# ML estimates for possibly hypothetical materials

With ML-r²SCAN+rVV10, we obtain for the Cd (0001)/CaZn2As2 (0001) interface (remark: this method failed a lab check) a W_sep of 0.77 J m⁻².
Calculations on the BaS (100)/PtSe2 (0001) interface with ML-r²SCAN+rVV10 (remark: this method failed a lab check) yield a W_sep of 0.40 J m⁻².
With ML-r²SCAN+rVV10, we obtain for the ZnGeO3 (0001)/MoSe2 (0001) interface (remark: this method failed a lab check) a W_sep of 0.49 J m⁻².
With ML-r²SCAN+rVV10, we obtain for the Mo (110)/Sn3O4 (100) (Pbam) interface (remark: this method failed a lab check) a W_sep of 1.92 J m⁻².